Surrogate-model predictions for known or invented materials

Within ML-r²SCAN, Cu$_{2}$O$_{3}$ (copper(III) oxide) in R$\bar{3}$c is found to have a predicted band-gap energy of 0.56 eV.